Estimates, from a fitted model

For each compound: ML-estimated coefficient of thermal conductivity [W/(cm K)]; ML-estimated linear thermal expansion coefficient [ppm/K]; ML-estimated volume per atom [Å^3]
Ho3SbH2O8, 0.0192, 8.9, 11.63
CaSnAg2S4, 0.0065, 13.2, 23.1
palladium triphosphide, 0.097, 8.2, 16.98
ScBi2ClO4, 0.0195, 12.9, 15.71
Y4Ge3O12, 0.051, 4.9, 13.75
Si0.1Ge0.9O, 0.0267, 12.8, 16.17
Zn0.5Mg0.5Se, 0.0498, 6.5, 24.3
Nb0.15Ru0.85O2, 0.081, 6.6, 10.63
CoAg2SnS4, 0.0093, 6.4, 22.2
Ag3NbO3.9Se0.1, 0.0078, 15.0, 14.54
Gd2.98Pb0.02Fe5O12, 0.0449, 8.1, 12.10
La0.77Y0.23, 0.106, 8.0, 35.8
BaMn2Be3Ge3O12, 0.0289, 7.3, 12.13
Gd3NbO7, 0.0099, 9.3, 13.64
Ba0.6Sr0.4F2, 0.0335, 20.2, 18.30
RbY(WO4)2, 0.0281, 10.2, 13.50
F8K2PrY, 0.0253, 19.3, 15.10
Cs3ICl4, 0.00455, 44.3, 38.9
lead pyrosulfate, 0.0132, 18.0, 13.22
Ge0.8Sn0.2, 0.079, 6.2, 24.6
Rb3Li3Al2F12, 0.0152, 26.5, 13.81
Pd3SiP7, 0.069, 8.6, 16.71
gadolinium oxyorthosilicate, 0.0273, 7.6, 13.29
AgAs2Pt3, 0.088, 11.3, 16.50
Zn0.4Mg0.6S (P63mc, hexagonal), 0.0489, 6.5, 21.2
YBrO (P4/nmm, tetragonal), 0.0387, 17.6, 20.1
Mn2P2Cd, 0.0418, 12.5, 18.48
RbMn2SnIrO6, 0.0246, 10.3, 13.79
Nd2Sb2TeO11, 0.0302, 7.1, 13.56
Cu3NbS3.87Se0.13, 0.0367, 11.5, 20.4
SnTeSe, 0.0159, 13.5, 28.9
Si0.9Sb0.1, 0.142, 4.0, 20.9